# Learned estimates of DFT results for real and hypothetical materials (not first-principles results)

According to ML-r2SCAN, Mn3Ge2Se2 (P-3m1) has a Young's modulus of 63 GPa.